Learned estimates of DFT results for materials that may not exist (not calculations).

ML-r2SCAN run on Cu2IrFe (space group I4/mmm), neutral v_Fe defect, iron chemical potential at its upper limit finished: defect formation energy = 1.40 eV
ML-r2SCAN run on Ta2PbTl2O7 (space group C2/m), neutral v_Pb defect, lead chemical potential at its upper limit finished: defect formation energy = 4.02 eV
ML-r2SCAN+rVV10 run on In8SbP7 (space group F-43m), neutral P vacancy, P-rich finished: defect formation energy = 2.68 eV
ML-r2SCAN run on Ru3Sr2O8 (space group C2/m), neutral v_O defect, oxygen chemical potential at its upper limit finished: defect formation energy = 3.43 eV